Values estimated by a neural network for real and hypothetical materials.

ML-r2SCAN+U gives titanium nickel silver chloride (Ti3NiAg4Cl14) (No. 12) (remark: without LO-TO splitting) an ω_max(Γ) of 352 cm-1.

ML-r²SCAN predicts that InLiSeS (No. 26) (remark: without LO-TO splitting) has an ω_max(Γ) of 386 cm-1.

ML-r2SCAN+rVV10 predicts that SnAu2BaTe3S (No. 1) (remark: without LO-TO splitting) has an ω_max(Γ) of 311 cm-1.

ML-r²SCAN gives Na3OF (No. 221) (remark: without LO-TO splitting) an ω_max(Γ) of 367 cm-1.

ML-r²SCAN gives Zn3SeS2 (No. 9) (remark: without LO-TO splitting) an ω_max(Γ) of 314 cm-1.

ML-r²SCAN predicts that In2(PO4)3 (P2/m) (remark: without LO-TO splitting) has an ω_max(Γ) of 1225 cm-1.

ML-r²SCAN predicts that hafnium zirconium nickel nitride (Hf4Zr2NiN) (No. 164) (remark: without LO-TO splitting) has an ω_max(Γ) of 438 cm-1.

ML-r²SCAN gives strontium copper magnesium oxide (Sr9Cu2Mg4O14) (No. 12) (remark: without LO-TO splitting) an ω_max(Γ) of 659 cm-1.

ML-r2SCAN+rVV10 gives Cs6OBr4 (No. 167) (remark: without LO-TO splitting) an ω_max(Γ) of 236 cm-1.

ML-r²SCAN gives Ca2SiS4 (Pnma) (remark: without LO-TO splitting) an ω_max(Γ) of 540 cm-1.

ML-r2SCAN+U predicts that bismuth iron oxide (Bi4Fe2O9) (No. 15) (remark: without LO-TO splitting) has an ω_max(Γ) of 688 cm-1.

ML-r²SCAN predicts that RuGa2OS2 (No. 14) (remark: without LO-TO splitting) has an ω_max(Γ) of 618 cm-1.

ML-r2SCAN+rVV10 predicts that ordered LiBiSe0.5S1.5 (No. 92) (remark: without LO-TO splitting) has an ω_max(Γ) of 319 cm-1.

ML-r²SCAN predicts that Sn2Ag3Si3P6 (No. 217) (remark: without LO-TO splitting) has an ω_max(Γ) of 474 cm-1.

ML-r2SCAN+rVV10 predicts that Na2C2O4 (P1) (remark: without LO-TO splitting) has an ω_max(Γ) of 1701 cm-1.

ML-HSE predicts that TaZrLa2O7F (No. 2) (remark: without LO-TO splitting) has an ω_max(Γ) of 831 cm-1.